VInNi$_2$ (P4/mmm) / ML-r²SCAN / formation energy with spin-orbit coupling -0.1 eV/atom
Ta$_2$In$_2$SiAs$_2$O$_{15}$ (P$\bar{1}$) / ML-r²SCAN / hole polaron binding 397 meV